Estimated by a model fitted to DFT

1. film of KYS$_2$(0001) on thallium bismuth telluride (01-12): surrogate r2SCAN+rVV10 work of separation 0.25 J/m²
2. film of TmTl(110) on TmMg(100): surrogate r2SCAN+rVV10 work of separation 2.11 J/m²
3. ruthenium aluminide (110)–C49-structured titanium disilicide (010) interface: surrogate r2SCAN+rVV10 (remark: this method has passed no lab check, and failed one on pairs that react) work of separation 4.09 J/m²
4. Pm-3m ScAl3(110) on P21/m TaSe3(10-2): surrogate r2SCAN+rVV10 work of separation 1.52 J/m²